Predictions of a model fitted to DFT for real and hypothetical materials (not simulated directly).

At the ML-r2SCAN+rVV10 level, a (110)-oriented surface of InSc₃Te₆ in Cmc2₁ shows a surface energy of 0.41 J/m².
At the ML-r2SCAN+U level, NaFe4AsO5F8 in R-3m shows a hole mass of 4.2 m_e.
According to ML-r2SCAN, Zn₃Cu₁₂Si in P4/mmm has a bulk modulus of 153 GPa.
At the ML-r2SCAN+rVV10 level, a Pt (100) contact to single-layer GeS shows a unrelaxed work of separation of 3.13 J/m².
According to ML-r2SCAN+rVV10 with HSE06 band edges, a film of cubic KCl (100) on cubic RbI (100) has a valence offset (film less substrate) of -1.46 eV.
According to ML-r2SCAN, ordered Sr₀.₈Ca₀.₂O in P6₃/mmc has an electronic permittivity by r2SCAN of 3.51.
At the ML-PBEsol level, Zr4Ta5S6 in Cm shows a predicted band gap of 0.00 eV.
According to ML-r2SCAN+rVV10, non-crystalline Si₀.₅₇Lu₀.₄₃O₁.₂₅₄N₀.₃₅₄ (remark: a learned potential made the glass) has a density of 5.59 g/cm³.
At the ML-r2SCAN level, BaP₂O₆ (barium metaphosphate) in P6₃/mcm shows a mean lattice thermal conductivity with one isotope of each element at 300 K by the Boltzmann equation in r2SCAN of 7.8 W/(m K).
According to ML-r2SCAN+rVV10, ScCoTe in F-43m has a bulk modulus of 126 GPa.
According to ML-r2SCAN+rVV10 with HSE06 band edges, Rh (111) on ZrO₂ (001) (tetragonal zirconia type) has an electron barrier of 1.78 eV.
According to ML-r2SCAN on a learned potential's paths, tellurium diffusion via vacancies in ordered Y₂Te₀.₅Se₁.₂₅S₁.₂₅ in C2/m (ion charge: 1, path: the easiest) has a migration barrier of 1.94 eV.
At the ML-r2SCAN+rVV10 level, non-crystalline B₅₇Si₄₃ (2.179 g/cm3) (remark: a learned potential made the glass) shows a formation energy of 0.33 eV/atom.
At the ML-PBEsol level, In₃Ti₂P in Pmmm shows a resistivity at 300 K of 42.9 μΩ cm.
At the ML-r2SCAN level, Au₄AgZr in C2/m shows a predicted band gap of 0.00 eV.
At the ML-HSE06 with spin–orbit coupling level, the InₓAl₁₋ₓAs (x = 0.75)/Cd₀.₈₇₅Mg₀.₁₂₅Se₀.₂₅Te₀.₇₅ heterojunction (substrate: InP(001)) (remark: this method failed a lab check) shows an electron barrier from the first layer into the second of 0.39 eV.
According to ML-r2SCAN, a film of FeIr on amorphous Al₂O₃ (remark: a learned potential made the glass; this method failed a lab check) has an effective work function of 4.78 eV.
According to ML-r2SCAN, the (001) surface of Y2PbO in P4/nmm has a work function of 3.61 eV.
At the ML-r2SCAN level, Sc₈SbO₃₂V₇ in I-42m shows a bulk modulus of 161 GPa.
According to ML-HSE06 with spin–orbit coupling, the Si₁₋ₓGeₓ (x = 0.90625)/InₓAl₁₋ₓAs (x = 0.25) heterojunction (substrate: Ge(110)) (remark: this method failed a lab check) has a hole barrier from the first layer into the second of 0.86 eV.
At the ML-r2SCAN+U level, In3Cu2W3O13 in P21/c (at 300 K) shows an isotopically pure lattice thermal conductivity of 1.27 W/(m K).
At the ML-r2SCAN with HSE06 band edges level, molybdenum substituting for vanadium (Mo_V) in VCuO₃ in R-3 (remark: further charges may be stable) shows a transition level above valence band (+1/0) of 1.09 eV.
According to ML-HSE06, a (10-10)-oriented surface of V₂Ca₄O₉ in P-3c1 (from the bulk band edges) has an ionization potential of 4.59 eV.
According to ML-r2SCAN, PtSi₃ in Pm-3m has a shear modulus of 21.8 GPa.